{"compound": "Mg(0001) coating on InTaO₄(010)", "method": "ML-r2SCAN+rVV10", "remark": "this method failed a lab check", "work of separation [J/m²]": 1.66}
{"compound": "Pb(111) coating on Pd₂Si(10−11)", "method": "ML-r2SCAN+rVV10", "remark": "this method failed a lab check", "work of separation [J/m²]": 1.58}
{"compound": "Ni(001) coating on Ta-terminated Ta₂N(0001)", "method": "ML-r2SCAN+rVV10", "remark": "this method failed a lab check", "work of separation [J/m²]": 5.91}
{"compound": "Au(111) on WC-ended W2C(110) (ζ-Fe2N structure)", "method": "ML-r2SCAN+rVV10", "remark": "this method failed a lab check", "work of separation [J/m²]": 2.93}